Predictions of a model fitted to DFT for known or invented materials (not calculations)

When a film of TiAl(101) on BaO-terminated cubic perovskite-type BaTiO3(001) is calculated with ML-r2SCAN+rVV10 with HSE06 band edges, the electron injection barrier is 0.05 eV.
When In(101) on ZnWO4(010) (wolframite structure) is calculated with ML-r2SCAN+rVV10 with HSE06 band edges, the electron injection barrier is 0.43 eV.
We ran ML-r2SCAN+rVV10 with HSE06 band edges on a film of Re(0001) on Ca-terminated orthorhombic perovskite-type CaTiO3(010) and found that its electron injection barrier is 0.72 eV.
We ran ML-r2SCAN+rVV10 with HSE06 band edges on a film of Au(001) on Ca-terminated orthorhombic perovskite-type CaSnO3(010) and found that its electron injection barrier is 1.45 eV.
When Bi(0001) on LaAlO3(11−20) (rhombohedral perovskite structure) is calculated with ML-r2SCAN+rVV10 with HSE06 band edges, the electron injection barrier is 1.85 eV.
We ran ML-r2SCAN+rVV10 with HSE06 band edges on a film of Sr(111) on TiO2-terminated cubic perovskite-type SrTiO3(001) and found that its electron injection barrier is -0.12 eV.
We ran ML-r2SCAN+rVV10 with HSE06 band edges on a film of Pb(111) on rock salt-type MgO(110) and found that its electron injection barrier is 3.06 eV.
We ran ML-r2SCAN+rVV10 with HSE06 band edges on RuAl(110) on Sb2O3(100) (valentinite structure) and found that its electron injection barrier is 1.22 eV.
When Nb(110) on LiNbO3(11−20) (lithium niobate structure) is calculated with ML-r2SCAN+rVV10 with HSE06 band edges, the electron injection barrier is 0.76 eV.
When a film of TiAl(101) on β-NaFeO2-type LiGaO2(100) is calculated with ML-r2SCAN+rVV10 with HSE06 band edges, the electron injection barrier is 0.92 eV.
We ran ML-r2SCAN+rVV10 with HSE06 band edges on a film of Zn(0001) on rutile-type SnO2(110) and found that its electron injection barrier is -0.43 eV.
When Ag(111) on CeO2(111) (fluorite structure) is calculated with ML-r2SCAN+rVV10 with HSE06 band edges, the electron injection barrier is 0.84 eV.
We ran ML-r2SCAN+rVV10 with HSE06 band edges on a film of Pt3Sn(111) on Al2O3(0001) (corundum type) and found that its electron injection barrier is 5.59 eV.
We ran ML-r2SCAN+rVV10 with HSE06 band edges on a film of Ir(001) on trigonal boria-type B2O3(01−11) and found that its electron injection barrier is 4.08 eV.
We ran ML-r2SCAN+rVV10 with HSE06 band edges on Fe(110) on Sc2Si2O7(110) (thortveitite structure) and found that its electron injection barrier is 1.82 eV.
We ran ML-r2SCAN+rVV10 with HSE06 band edges on a film of TiAl(101) on BN(110) (zinc blende type) and found that its electron injection barrier is 3.12 eV.
We ran ML-r2SCAN+rVV10 with HSE06 band edges on a film of Al3Sc(111) on Ti-terminated orthorhombic perovskite-type CaTiO3(010) and found that its electron injection barrier is 0.20 eV.
We ran ML-r2SCAN+rVV10 with HSE06 band edges on Pd(111) on SiC(11−20) (4H structure) and found that its electron injection barrier is 1.77 eV.
We ran ML-r2SCAN+rVV10 with HSE06 band edges on Ni(111) on MgTiO3(10−14) (ilmenite structure) and found that its electron injection barrier is 1.27 eV.
When a film of Pd(001) on B-type pentoxide-type Ta2O5(111) is calculated with ML-r2SCAN+rVV10 with HSE06 band edges, the electron injection barrier is 1.59 eV.
When a film of Ta(110) on matlockite-type BiOCl(001) is calculated with ML-r2SCAN+rVV10 with HSE06 band edges, the electron injection barrier is -0.10 eV.
We ran ML-r2SCAN+rVV10 with HSE06 band edges on a film of Ni(001) on Ca-terminated orthorhombic perovskite-type CaTiO3(010) and found that its electron injection barrier is 0.99 eV.
When a film of Cu(111) on Ga2O3(0001) (corundum type) is calculated with ML-r2SCAN+rVV10 with HSE06 band edges, the electron injection barrier is 1.96 eV.
We ran ML-r2SCAN+rVV10 with HSE06 band edges on Mg(0001) on Si3N4(0001) (β-silicon nitride structure) and found that its electron injection barrier is 3.35 eV.